Surrogate-model predictions

{"formula": "bixbyite Y2O3", "case": "vacancy of Y next to interstitial Co", "xc": "ML-predicted HSE06", "energy released by the reaction v_Y(-3) + Co_i(0) → v_Y–Co_i(-3) [eV]": 1.02}
{"formula": "monoclinic HfO2", "case": "nearest-neighbor pair of a La_Hf substitution and Ag substituting for Hf", "xc": "ML-estimated HSE06", "remark": "shallow levels aren't counted", "thermodynamic +1/0 level above the valence band [eV]": 0.39}